Neural-network predictions (not simulated directly):

ML-r²SCAN on a learned potential's paths predicts that tungsten diffusing interstitially in monoclinic WErO4Cl [C2/m, #12] (ion charge: 2, path: the easiest) has a migration energy of 1.27 eV.

ML-r²SCAN+rVV10 on a learned potential's paths gives tellurium diffusing interstitially in rhombohedral InSiTe3 [R-3, #148] (ion charge: 2, path: the easiest) a migration energy of 0.43 eV.

ML-r²SCAN on a learned potential's paths gives Ca migration by the vacancy mechanism in Ca3MoO6 [P21/c] (charge: 2, path: the easiest) a migration energy of 0.96 eV.

ML-HSE06 on a learned potential's paths gives tin diffusing interstitially in monoclinic K3SnTe3 (potassium tin telluride) [P21/c, #14] (ion charge: 2, path: the easiest) a migration energy of 0.47 eV.

ML-r²SCAN on a learned potential's paths predicts that oxygen diffusion via vacancies in orthorhombic AlWO4 (aluminum tungsten oxide) [Pmn21, #31] (ion charge: -2, path: the easiest) has a migration energy of 1.22 eV.

ML-r²SCAN+rVV10 on a learned potential's paths predicts that strontium diffusion via vacancies in trigonal Sr5As8 (strontium arsenide) [P-3m1, #164] (ion charge: 2, path: the easiest) has a migration energy of 1.13 eV.

ML-r²SCAN on a learned potential's paths gives vanadium diffusing interstitially in cubic V3Sn intermetallic [Pm-3n, #223] (path: the easiest) a migration energy of 0.31 eV.

ML-HSE06 on a learned potential's paths gives fluorine diffusing interstitially in monoclinic ThNaTe2F [P21/m, #11] (ion charge: -1, path: the easiest) a migration energy of 0.53 eV.

ML-HSE06 on a learned potential's paths predicts that neodymium diffusion via vacancies in monoclinic Nd2MoO6 (neodymium molybdenum oxide) [P21/c, #14] (ion charge: 3, path: the easiest) has a migration energy of 1.57 eV.

ML-r²SCAN on a learned potential's paths gives Be migration by the vacancy mechanism in Hg3BeS4 [I-42m] (charge: 2, path: the easiest) a migration energy of 1.55 eV.

ML-r²SCAN+rVV10 on a learned potential's paths predicts that selenium diffusing interstitially in monoclinic Ba2Sc2Se5 (barium scandium selenide) [Pc, #7] (path: the easiest) has a migration energy of 0.42 eV.

ML-HSE06 on a learned potential's paths gives oxygen diffusion via vacancies in cubic La2Mn2O7 (lanthanum manganese oxide) [Fd-3m, #227] (ion charge: -2, path: the easiest) a migration energy of 0.78 eV.

ML-r²SCAN on a learned potential's paths predicts that hydrogen diffusion via vacancies in orthorhombic CaH4C4O6 [C2221, #20] (ion charge: 2, path: the easiest) has a migration energy of 0.65 eV.

ML-r²SCAN on a learned potential's paths predicts that oxygen diffusion via vacancies in orthorhombic Ge3SbO8 [Immm, #71] (path: the easiest) has a migration energy of 1.46 eV.

ML-r²SCAN+rVV10 on a learned potential's paths predicts that Si migration by the interstitial mechanism in Y9Cu4Si3Pt2S25 [P63] (charge: 3, path: the easiest) has a migration energy of 1.06 eV.

ML-r²SCAN+rVV10 on a learned potential's paths predicts that arsenic diffusing interstitially in cubic ScNiAs (scandium nickel arsenide) [F-43m, #216] (path: the easiest) has a migration energy of 1.11 eV.

ML-r²SCAN on a learned potential's paths gives oxygen diffusion via vacancies in orthorhombic TiHf7O16 (titanium hafnium oxide) [Immm, #71] (ion charge: -2, path: the easiest) a migration energy of 0.89 eV.

ML-r²SCAN+rVV10 on a learned potential's paths predicts that germanium diffusing interstitially in tetragonal FeAg2GeS4 [I-4, #82] (ion charge: 3, path: the easiest) has a migration energy of 0.55 eV.

ML-r²SCAN on a learned potential's paths gives barium diffusing interstitially in cubic Ba6SnO8 (barium tin oxide) [Fm-3m, #225] (ion charge: 2, path: the easiest) a migration energy of 1.49 eV.

ML-HSE06 on a learned potential's paths predicts that magnesium diffusion via vacancies in triclinic V2Mg2O7 (ion charge: 2, path: the easiest) has a migration energy of 1.02 eV.

ML-r²SCAN on a learned potential's paths gives C migration by the interstitial mechanism in Ti6C5Sb [P63/mmc] (path: the easiest) a migration energy of 0.80 eV.

ML-r²SCAN+rVV10 on a learned potential's paths predicts that bismuth diffusion via vacancies in orthorhombic Ir2Bi3 intermetallic [Immm, #71] (path: the easiest) has a migration energy of 1.10 eV.

ML-r²SCAN on a learned potential's paths predicts that germanium diffusion via vacancies in orthorhombic MnFeGe2 (manganese iron germanide) [Pmm2, #25] (path: the easiest) has a migration energy of 0.53 eV.

ML-r²SCAN on a learned potential's paths gives potassium diffusion via vacancies in orthorhombic Ti2KSbO6 [Pmm2, #25] (ion charge: 2, path: the easiest) a migration energy of 1.67 eV.

ML-HSE06 on a learned potential's paths predicts that zinc diffusing interstitially in trigonal ZnAl2Se4 (zinc aluminum selenide) [P3m1, #156] (ion charge: 3, path: the easiest) has a migration energy of 0.58 eV.

ML-r²SCAN on a learned potential's paths gives O migration by the vacancy mechanism in Ti4W2O3C3 [C2/c] (path: the easiest) a migration energy of 2.15 eV.

ML-r²SCAN+rVV10 on a learned potential's paths gives beryllium diffusion via vacancies in rhombohedral HgBe4Te4 (mercury beryllium telluride) [R3m, #160] (ion charge: 2, path: the easiest) a migration energy of 1.36 eV.

ML-r²SCAN on a learned potential's paths gives yttrium diffusing interstitially in rhombohedral Y3Au2 intermetallic [R-3, #148] (path: the easiest) a migration energy of 0.57 eV.

ML-r²SCAN on a learned potential's paths predicts that Zn migration by the vacancy mechanism in ZnGeSe3 [R-3] (charge: 2, path: the easiest) has a migration energy of 0.83 eV.

ML-r²SCAN on a learned potential's paths gives titanium diffusion via vacancies in tetragonal Ti2Rh intermetallic [I4/mmm, #139] (path: the easiest) a migration energy of 0.95 eV.

ML-r²SCAN+rVV10 on a learned potential's paths predicts that tellurium diffusing interstitially in orthorhombic CsSmZnTe3 (cesium samarium zinc telluride) [Cmcm, #63] (path: the easiest) has a migration energy of 0.37 eV.

ML-r²SCAN+rVV10 on a learned potential's paths gives silver diffusing interstitially in tetragonal AgBTe2 [I-42d, #122] (ion charge: 1, path: the easiest) a migration energy of 0.02 eV.